Machine-learning estimates, not calculations

ML-predicted r2SCAN+rVV10 gives Al (111) (Fm-3m) on a TaN (100) (Fm-3m) substrate a work of separation of 1.87 J/m2.